Surrogate-model predictions.

Calculations on a neutral Al monovacancy (VAl) in tetragonal AlCoCuO4 (P4122) (Al-rich) with ML-r2SCAN+U yield a formation enthalpy of 10.2 eV.

Calculations on Ni migration by the interstitial mechanism in LaGa2Ni9 (R-3m) (path: the easiest) with ML-r2SCAN on a learned potential's paths yield a migration barrier E_m of 0.6 eV.

With ML-DFT (r2SCAN), we obtain for a neutral S vacancy in GeB2S4 (Cc) (S-rich) a formation enthalpy of 2.6 eV.

With ML-r2SCAN and r2SCAN+rVV10, we obtain for tetragonal HgMg2PdS4 (I-42m) a total (electronic + ionic) dielectric constant of 11.

With ML-DFT (r2SCAN), we obtain for triclinic Cu4Nb2RaS5Se3 (P1) a total (electronic + ionic) dielectric constant of 9.

Calculations on the (111) surface of Mg5ZnO6 (C2/m) (from the bulk band edges) with ML-hybrid DFT (HSE06) yield an E_vac − E_VBM of 5.9 eV.

Calculations on an amorphous SiO2/HfO2 stack with an oxide layer whose cations are 50% indium and 50% titanium with ML-DFT (r2SCAN) (remark: a learned potential made the glass; this method failed a lab check; the HfO2 is largely crystalline) yield a V_t shift of -0.09 V.

Calculations on orthorhombic GeO7Ta2 (Pnna) with ML-r2SCAN+rVV10 yield a compression modulus of 170 GPa.

Calculations on triclinic As7CGeIn7S32 (P1) with ML-r2SCAN+rVV10 yield a compression modulus of 24 GPa.

Calculations on the (103) γ-samarium metaborate surface (from the bulk band edges) with ML-hybrid DFT (HSE06) (remark: 4f levels left out) yield an E_vac − E_VBM of 8.2 eV.

With ML-DFT (r2SCAN), we obtain for monoclinic Hg5O15TiZr4 (Cm) (remark: without LO-TO splitting) a highest-frequency Γ mode without LO–TO splitting of 762 1/cm.

With ML-DFT (r2SCAN), we obtain for a-Fe0.27Co0.19Si0.16B0.38 (remark: a learned potential made the glass) an energy of formation from the elements of -0.1 eV atom⁻¹.

Calculations on the (100) orthorhombic Fe15Ir3Nb2Zn4 surface (Pnma) with ML-DFT (r2SCAN) yield a surface energy σ of 2.2 J/m2.

Calculations on triclinic Ca(H2PO4)2·H2O (P-1) with ML-r2SCAN and r2SCAN+rVV10 yield a total (electronic + ionic) dielectric constant of 5.7.

With ML-DFT (r2SCAN), we obtain for V and Er on each other's sites in cubic Al20ErV2 (Fd-3m) (charge: 0) a site-exchange energy for two neighboring atoms of 1.9 eV.

With ML-r2SCAN+rVV10 with HSE06 band edges, we obtain for C2/m CuAl(001) on F-43m BAs(110) (remark: this method failed a lab check) a Schottky barrier Φ_n of 1.4 eV.